Surrogate-model predictions

Calculations on the hexagonal WC (101̄0)/TiSi₂ (111) [Fddd] interface with ML-estimated r2SCAN+rVV10 yield a work of separation of 2.99 J/m².

Calculations on the cubic BaNbO₃ (110)/cubic SiGe (110) interface with ML-estimated r2SCAN+rVV10 (remark: this method failed a lab check: work of separation) yield a work of separation of 1.8 J/m².

With ML-estimated r2SCAN+rVV10, we obtain for I4/mmm Sr2TiO4(001) on Pm-3m SrMnO3(100) a work of separation of 2.97 J/m².

Calculations on the hexagonal Si₃N₄ (112̄0)/orthorhombic BaSiO₃ (001) interface with ML-estimated r2SCAN+rVV10 yield a work of separation of 2.23 J/m².